Learned estimates of DFT results (not first-principles results):

Calculations on ScAl<sub>3</sub>C<sub>3</sub> (space group No. 194) with ML-r²SCAN yield a m<sub>e</sub>* of 0.39 m_e.

Calculations on Co<sub>5</sub>CuSn<sub>2</sub>B<sub>2</sub> (space group No. 127) with ML-r²SCAN yield a predicted E<sub>g</sub> of 0.00 eV.

With ML-r2SCAN with HSE06 band edges, we obtain for a sulfur self-interstitial (S<sub>i</sub>) in WS<sub>3</sub> (space group No. 60) (at the allowed chemical potentials that minimize its formation energy) (remark: further charges may be stable) a formation energy (E<sub>F</sub> = E<sub>g</sub>/2) of 1.38 eV.

With ML-r2SCAN+rVV10, we obtain for a film of rhombohedral RbHoS<sub>2</sub> (10-14) on monoclinic Al<sub>2</sub>O<sub>3</sub> (100) (remark: this method failed a lab check) an interfacial work of separation of 0.50 J m-2.